# Properties predicted by machine learning (not calculations)

Calculations on TaGe4SbO13 in I4/m with ML-r2SCAN yield a static dielectric constant of 15.3.